Predictions of a model fitted to DFT for real and hypothetical materials (not simulated directly).

- NbMnF6(110) surface in P-1, from the bulk band edges: ML-HSE06 ionization potential 6.01 eV
- Ga(010) bonded to CaO(110): ML-r2SCAN+rVV10 (remark: this method failed a lab check) ideal work of separation 1.49 J m⁻²
- amorphous Si0.76Y0.17La0.07OxNy (N/(N+O) = 0.05): an ML model of a learned potential ρ 3.07 g/cm^3
- CsCaICl4 in Imma: ML-HSEsol predicted VBM–CBM gap 3.28 eV
- P6/mmm TiB2(10-11) on P4/nmm LaCuOSe(102): ML-r2SCAN+rVV10 with HSE06 band edges (remark: this method failed a lab check) electron barrier height 1.53 eV
- P-3m1 ZrS2(0001) on P3221 SiO2(10-10): ML-r2SCAN+rVV10 with HSE06 band edges valence band discontinuity ΔEv (positive if higher in ZrS2) 3.19 eV
- SrCr4SnRu2Se12 in R-3m: ML-r2SCAN+rVV10 plasma frequency 1.19 eV
- CuHg2BS4 in I-4, 300 K: ML-r2SCAN phonon thermal conductivity of the isotopically pure crystal 0.77 W/m-K
- largely disordered CuIr–a-ZrO2 interface: ML-r2SCAN (remark: a learned potential made the glass; this method failed a lab check) effective work function (EWF) 4.69 eV
- Li2Ti4GaBN8 in Cc, temperature: 300: ML-r2SCAN lattice contribution to the thermal conductivity at 300 K (directional average, single isotope per element, r2SCAN + BTE) 10.9 W/m-K
- Pr2Ga in Pnma, (001) surface: ML-r2SCAN+rVV10 electron work function 2.91 eV
- La6W7O30 in R-3: ML-PBEsol+U static dielectric constant 26.5
- Ce(001) on Ti-ended Ti2GaC(0001) (211 MAX structure): ML-r2SCAN+rVV10 (remark: this method failed a lab check) ideal work of separation 3.15 J m⁻²
- Al4Zn6Ga2O15 in Pn-3: ML-r2SCAN+rVV10 rigidity modulus 80 GPa
- Zn0.625Cd0.375S/ZnS0.25Se0.5625Te0.1875 on ZnSe(001): ML-HSE06 + SOC (remark: this method failed a lab check) conduction band discontinuity ΔEc (positive if higher in ZnS0.25Se0.5625Te0.1875) 0.30 eV
- bilayer CuCTeO3F3: ML-r2SCAN+rVV10 (remark: this method failed a lab check) W_sep 0.274 J m⁻²